{"compound": "ScPdAl₂ intermetallic", "space_group": "#123", "method": "ML-r²SCAN", "interband imaginary permittivity ε″ at 1.25 eV": 23.9}
{"compound": "(N₂Li₆)(Li₂PO₄)₂", "space_group": "#14", "method": "ML-HSE", "estimated band gap with SOC [eV]": 4.66}
{"compound": "Mn₂CrNiIr₂Au₂", "space_group": "#115", "method": "ML-r²SCAN", "interband imaginary permittivity ε″ at 0.5 eV": 61}
{"compound": "interface of Hg₀.₁₂₅Zn₀.₅Mg₀.₃₇₅S₀.₃₇₅Se₀.₆₂₅ with GaAsP (62.5% P) on a (001) GaAs substrate", "method": "ML-HSE06 + SOC", "estimated band gap E_g of GaAs₀.₃₇₅P₀.₆₂₅ [eV]": 1.74}
{"compound": "MgCaCu2Zn2", "space_group": "P-3m1", "method": "ML-r²SCAN", "width of the hyperbolic frequency range [eV]": 0.000}
{"compound": "LaYAgGa intermetallic", "space_group": "#216", "method": "ML-r²SCAN", "reflectivity (450 nm) [%]": 50.6}
{"compound": "Na₂CaNiO₄ (sodium calcium nickel oxide)", "space_group": "#10", "method": "ML-r²SCAN+U", "V/N [A^3/atom]": 11.2}
{"compound": "SrTaO(AsO4)", "space_group": "P-1", "method": "ML-r²SCAN", "estimated direct gap E_g^dir [eV]": 3.35}